Q: What does ML-DFT (r2SCAN) give for the Nb-Pt compound Nb₅Pt₂ (I4/mmm, #139)?
A: The D(E_F) with spin-orbit interaction is 0.8 per eV per atom.

Q: What does ML-r²SCAN+rVV10 give for NiSb₃Te (P2₁/m, #11)?
A: The D(E_F) with spin-orbit interaction is 0.40 per eV per atom.

Task: estimate the ML-DFT (r2SCAN) result for Sr₄Ga₂SiGeIr₁₂ (P2/m, #10).
Answer: D(E_F) with spin-orbit interaction 0.59 per eV per atom

Task: estimate the ML-DFT (r2SCAN) result for Nb14ZnSi (P4/mmm).
Answer: D(E_F) with spin-orbit interaction 1.0 per eV per atom